Surrogate-model predictions

cubic Mo(100)/cubic LaMg2(111) stack; estimated r2SCAN+rVV10; work of separation W_sep 2.97 J m-2
hexagonal Cd(0001)/cubic YB12(111) stack; estimated r2SCAN+rVV10; work of separation W_sep 1.76 J m-2
Pbcn W2C(101) on P-3m1 PtTe2(0001); estimated r2SCAN+rVV10; work of separation W_sep 2.23 J m-2
orthorhombic TaB(010)/hexagonal Zr(0001) stack; estimated r2SCAN+rVV10; work of separation W_sep 5.07 J m-2
cubic LiI(100)/cubic SrO(100) stack; estimated r2SCAN+rVV10; work of separation W_sep 0.44 J m-2
hexagonal WC(11-20)/orthorhombic Ta3S2(010) stack; estimated r2SCAN+rVV10; work of separation W_sep 1.53 J m-2
hexagonal NbGe2(10-11)/cubic Mo3Ge(100) stack; estimated r2SCAN+rVV10; work of separation W_sep 3.91 J m-2
cubic ZnS(110)/cubic ScNiBi(110) stack; estimated r2SCAN+rVV10; work of separation W_sep 0.98 J m-2
TaN(10-10) (P-6m2)/hexagonal WN(0001) stack; estimated r2SCAN+rVV10; work of separation W_sep 3.71 J m-2
monoclinic MoTe2(001)/hexagonal Er(0001) stack; estimated r2SCAN+rVV10; work of separation W_sep 2.22 J m-2
W(110) on BiOCl(001) (matlockite structure); estimated r2SCAN+rVV10 (remark: this method failed a lab check: a work of adhesion's change between two substrates); work of separation W_sep 0.6 J m-2
monoclinic TaTe2(20-1)/hexagonal Cr2AlC(0001) stack; estimated r2SCAN+rVV10; work of separation W_sep 1.94 J m-2